The following values are all machine-learning estimates of the named functional's results, rather than calculations or measurements. Some random noise has been added.

For substitutional Ba on the Si site immediately neighbouring Hf on the Si sublattice in SiGe (F-43m) (remark: all defects neutral), the defect-pair binding energy expected from surrogate HSE06 is 0.9 eV.
In the surrogate HSE06 description of one Au atom in an interstitial position added to the Sb3V cluster in Si (remark: all defects neutral), the interstitial-to-cluster binding energy is 3.6 eV.
Estimated overall binding energy for the SeBV complex in Ge (Fd-3m) (remark: all defects neutral) (surrogate HSE06): 2.21 eV.
Estimated total association energy (energy released when the vacancy and all dopants come together, all species neutral) for the CBi2V cluster in germanium (surrogate HSE06): about 3.75 eV.
Checked the surrogate HSE06 defect binding energy (pair and separate parts all uncharged, positive means bound) for substitutional Pt on the Ge site and the Cr_i defect side by side in SiGe and got about 1.69 eV.
Turning to one Nb atom in an interstitial position and a single Pt atom replacing Si on neighbouring sites in Si (Fd-3m), the surrogate HSE06 pair stabilization energy (energy saved by combining two neutral defects into a neutral complex) amounts to 2.0 eV.
Surrogate HSE06 sequential binding energy (energy with which the preformed neutral cluster holds one further neutral interstitial) for a monovacancy with four N substituted in its first shell in silicon with the B interstitial attached: 3.5 eV.
Note on an interstitial Ru atom added to the vacancy-dopant cluster Zn4V in Si (Fd-3m) (remark: all defects neutral): binding energy of the added interstitial with surrogate HSE06 is 2.5 eV.
For a system consisting of the 1NN complex of the Ca_Si substitutional defect with the C_Si substitutional defect in SiGe, ordered as zinc blende (the real alloy is random), the surrogate HSE06 binding energy (energy released when two neutral defects form a neutral pair) is 0.5 eV.
We consider a single Ni interstitial trapped by the Mg4V cluster in silicon, for which the surrogate HSE06 trapping energy (energy released when the neutral cluster binds one more neutral interstitial) is 2.30 eV.
